Estimates, from a fitted model

Columns: ML-estimated band gap [eV]; ML-estimated Young's modulus [GPa]; ML-estimated bulk modulus K [GPa]; ML-estimated volume per atom [Å³]
Sr0.9Cs0.1HfS3: 2.15 86 68 23.8
Cs3Bi0.19Sb1.81Br9: 2.47 18.1 13.1 38.1
BaAg2Se2: 1.63 47.5 46.9 25.9
Nb2GeTe4: 0.23 78 52 26.1
CeZn3As3: 0.33 93 67 21.5
KIn3Se5: 2.09 28.5 20.9 30.0
ordered Zn0.75Cd0.25F2: 7.14 88 96 12.00
GaCuTeO: 1.10 59 59 17.98
Ca2.5Ge0.5O4: 4.96 149 113 13.45
orthorhombic CrAsO4 (chromic arsenate) (Cmcm, no. 63): 3.28 170 89 11.26
Cs0.54Rb0.46SnI3: 1.42 18.4 13.3 44.1
SrIn4Ag2GeTe10: 0.76 37.4 30.1 32.0
BaAl2GeS6: 3.53 55 38.4 23.3
AgAlSe1.57Te0.43: 2.44 47.9 53 25.0
Sm3.2Sc0.8S6: 1.79 94 81 22.2
Rb2CsNd2Se11: 1.76 33.6 24.9 31.2